{"compound": "Mo2N(101)/ZnO(10-10) junction", "method": "ML-r2SCAN+rVV10", "remark": "this method failed a lab check", "work of separation [J/m²]": 2.83}
{"compound": "P21/c As2S3(010) on I4/mmm Ca4P2O(001)", "method": "ML-r2SCAN+rVV10", "remark": "this method failed a lab check", "work of separation [J/m²]": 0.63}